Estimates, from a fitted model

# ML-estimated band gap energy [eV]
Cc Cs3Si2AsSe11, 1.9
VCd2N3, 1.8
PrPSe2O8, 5.2
Cu0.96Ba0.96O0.96P0.12, 1.6
Tl8GeS6, 1.5
KErHfS4, 2.4
Na4HgN2, 1.3
P-43m Cu3NbS3.79Se0.21, 2.5
sodium zirconate, 5.6
SrHg3Bi2Cl10O6, 2.6
NaScNbHO5, 4.4
Rb2NaVS4, 2.2
CsAg5(PS4)2, 2.6
RbCd4Ga5O12, 2.9
Fm-3m NaF0.9Cl0.1, 9.5
LiBiSe1.9O0.1, 0.43
NaSNbO6, 3.6
K4Sm2NbAgS8, 2.3
R-3m CoPO2, 2.2
RbCd2BBr2Te3, 2.7
Rb6MgSe4, 2.6
Ba2MnAg1.84Na0.02Se2O2, 1.2
thallium niobate, 2.7
B2Ho2MoO12W, 3.6